Surrogate-model predictions

HfO2, N_int(-1), monoclinic by surrogate r2SCAN => migration barrier 1.97 eV
rutile GeO2 (space group P42/mnm), C interstitial and a single Zr atom replacing Ge side by side by estimated HSE06 => complex binding energy, Zr_Ge(0) + C_i(+4) → Zr_Ge–C_i(+4) 0.35 eV